Machine-learning estimates, not calculations

* corundum (Al2O3), Ni-Ti pair (Ni_i–Ti_Al): ML-predicted HSE06 binding energy (energy cost of separating the pair) for (Ti_Al-Ni_i)^{2+} formed from Ti_Al^{1+} + Ni_i^{1+} -0.33 eV
* wurtzite AlN, Re-La pair (Re_Al–La_Al): estimated HSE06 binding energy (energy cost of separating the pair) for neutral defects 0.35 eV